Values estimated by a neural network.

[ML-r2SCAN+rVV10] C8H7BrO3 [C2/c]: me* = 5.2 m₀
[ML-r²SCAN] Cs3Ca2Zn2RhF15 [P-1]: me* = 21.9 m₀
[ML-r2SCAN+rVV10] Sr2ZnAsP [Pmmn]: me* = 0.39 m₀
[ML-r2SCAN+rVV10] BaMg2Si2O7 [Cmcm]: me* = 0.46 m₀